# Estimates from a network trained on simulations for materials that may not exist (not first-principles results)

| crystal | functional | remark | ideal work of separation (W_sep) [J m⁻²] |
|---|---|---|---|
| titanium monosilicide (210) (Pnma) on an OsAs2(101) (Pnnm) substrate | ML-r²SCAN+rVV10 | this method failed a lab check | 2.75 |
| P-3m1 Sc2C(01-11) on Pnma Ni2Si(100) | ML-r²SCAN+rVV10 | this method failed a lab check | 3.56 |
| praseodymium oxytelluride (103) (I4/mmm) on a NbBO4(110) (I41/amd) substrate | ML-r²SCAN+rVV10 | this method failed a lab check | 0.97 |
| Fd-3m Si(111) on R-3 FeI3(0001), fit 2 | ML-r²SCAN+rVV10 | this method failed a lab check | 0.83 |